ML estimates for known or invented materials (not first-principles results):

formula, functional, n-type SBH [eV]
Sn(100) on WO3(010) (monoclinic tungsten trioxide structure), ML-r²SCAN+rVV10 with HSE06 band edges, 0.01
TiN(001) on La2O3(0001) (A-type sesquioxide structure), ML-r²SCAN+rVV10 with HSE06 band edges, 1.27
Sn(100) on MgAl2O4(001) (spinel structure), ML-r²SCAN+rVV10 with HSE06 band edges, 3.40
sinoite-structured Si₂N₂O(110)/Pt(001) interface, ML-r²SCAN+rVV10 with HSE06 band edges, 4.62
X1 oxyorthosilicate-structured La₂SiO₅(1̄01)/Ni(111) interface, ML-r²SCAN+rVV10 with HSE06 band edges, 2.85
Ni(111) on InTaO4(010) (wolframite structure), ML-r²SCAN+rVV10 with HSE06 band edges, 1.87
zircon-structured ZrSiO₄(101)/Bi(0001) interface, ML-r²SCAN+rVV10 with HSE06 band edges, 3.45
litharge-structured PbO(001)/Na(110) interface, ML-r²SCAN+rVV10 with HSE06 band edges, 0.15
cubic perovskite-structured KMgF₃(110)/CoAl(110) interface, ML-r²SCAN+rVV10 with HSE06 band edges, 3.28
pseudobrookite-structured Ta₃N₅(110)/Pd(111) interface, ML-r²SCAN+rVV10 with HSE06 band edges, 0.81
olivine-structured Mg₂SiO₄(100)/Ce(111) interface, ML-r²SCAN+rVV10 with HSE06 band edges, 2.00
Pd(001) on HfO2(001) (tetragonal zirconia structure), ML-r²SCAN+rVV10 with HSE06 band edges, 2.34
SiO₂(0001) (quartz type)/RuAl(110) interface, ML-r²SCAN+rVV10 with HSE06 band edges, 2.49
trigonal boria-structured B₂O₃(011̄1)/Ru(0001) interface, ML-r²SCAN+rVV10 with HSE06 band edges, 3.37
wurtzite-structured GaN(112̄0)/CuAu(101) interface, ML-r²SCAN+rVV10 with HSE06 band edges, 1.45
wolframite-structured ZnWO₄(010)/Mg(0001) interface, ML-r²SCAN+rVV10 with HSE06 band edges, 0.29
Au(111) on ThO2(111) (fluorite structure), ML-r²SCAN+rVV10 with HSE06 band edges, 3.35
BaO-terminated cubic perovskite-structured BaZrO₃(001)/RuAl(110) interface, ML-r²SCAN+rVV10 with HSE06 band edges, 1.66
Pd(001) on TiO2(110) (brookite structure), ML-r²SCAN+rVV10 with HSE06 band edges, 0.71
Ca(111) on SiO2(101) (α-cristobalite structure), ML-r²SCAN+rVV10 with HSE06 band edges, 2.08
orthorhombic perovskite-structured SrSnO₃(001)/Co(0001) interface, ML-r²SCAN+rVV10 with HSE06 band edges, 0.19
Fe(110) on Zr-ended SrZrO3(101) (orthorhombic perovskite structure), ML-r²SCAN+rVV10 with HSE06 band edges, 1.85
Sn(100) on SnO2-ended BaSnO3(001) (cubic perovskite structure), ML-r²SCAN+rVV10 with HSE06 band edges, -0.23
wurtzite-structured GaN(112̄0)/Cu₃Au(111) interface, ML-r²SCAN+rVV10 with HSE06 band edges, 1.40
Sr-terminated orthorhombic perovskite-structured SrHfO₃(010)/K(110) interface, ML-r²SCAN+rVV10 with HSE06 band edges, 1.70
rutile-structured SnO₂(100)/Rh(111) interface, ML-r²SCAN+rVV10 with HSE06 band edges, 0.20
rhombohedral oxyfluoride-structured YOF(0001)/Pt(111) interface, ML-r²SCAN+rVV10 with HSE06 band edges, 4.34
Mg-terminated cubic perovskite-structured KMgF₃(001)/Cu(001) interface, ML-r²SCAN+rVV10 with HSE06 band edges, 4.51
ilmenite-structured ZnTiO₃(0001)/Pb(111) interface, ML-r²SCAN+rVV10 with HSE06 band edges, 1.83
Bi(0001) on LaScO3(001) (orthorhombic perovskite structure), ML-r²SCAN+rVV10 with HSE06 band edges, 3.11
zircon-structured ScPO₄(100)/Rh(001) interface, ML-r²SCAN+rVV10 with HSE06 band edges, 2.53
HfO₂(101) (tetragonal zirconia type)/Fe(110) interface, ML-r²SCAN+rVV10 with HSE06 band edges, 2.25